Surrogate-model predictions

Formula  Symmetry  Case  Method  Result
zinc-blende GaSb  -  tellurium on the antimony site paired with a copper interstitial  surrogate HSE06  pair binding energy at total charge +2 -0.22 eV
baddeleyite-type HfO2  -  complex of an interstitial nitrogen atom and an interstitial vanadium atom  estimated HSE  pairing energy (energy cost of separating the pair) for N(i)′′′ + vanadium(i)^{•} -> (N(i)-vanadium(i))′′ 1.56 eV
α-quartz SiO2  -  P on Si's site next to interstitial Na  ML-HSE06  binding energy of the complex formed via P_Si(-1) + Na_i(+1) → P_Si–Na_i(0) 1.98 eV
monoclinic Ga2O3  -  extra, interstitial C atom beside a C_i interstitial  ML-predicted HSE06  reaction energy gain for C_i(0) + C_i(+1) → C_i–C_i(+1) 1.51 eV
bixbyite In2O3  Ia-3  sulfur in place of one oxygen atom beside indium in place of one oxygen atom  ML-predicted HSE06  binding energy when E_F lies at the host's own trapped hole's level -4.03 eV
silicon  -  substitutional B on the Si site with one Cl atom in an interstitial position as its nearest neighbour  estimated HSE06  binding energy (positive if they attract) (B_Si(-1) + Cl_i(+1) → B_Si–Cl_i(0)) 0.77 eV
2H-WS2  P63/mmc  K on W's site next to Ti on W's site  ML-estimated HSE06  binding energy (positive if they attract) (K_W(-1) + Ti_W(-2) → K_W–Ti_W(-3)) 0.09 eV
rhombohedral LaAlO3  R-3c  Mn interstitial immediately neighbouring Ti at a site normally held by Al  estimated HSE06  binding energy of the +3 complex -0.17 eV
h-BN  P63/mmc  one Fe atom in place of a host B atom directly beside the H interstitial  ML-HSE06  binding energy of the pair in charge state +1 1.03 eV
zinc-blende GaAs  -  substitutional sodium on the gallium sublattice next to interstitial lithium  estimated HSE06  neutral binding energy 1.82 eV
hafnon (HfSiO4)  -  nearest-neighbor pair of Zn replacing a Hf atom and Mo substituting for Si  estimated HSE06  binding energy (positive if they attract) (between neutral defects) 6.56 eV
sinoite (Si2N2O)  -  complex of Cu at an interstitial site and F substituting for O at nearest-neighbour separation  ML-predicted HSE06  energy lowering upon pairing, F_O(-1) + Cu_i(-1) → F_O–Cu_i(-2) 0 eV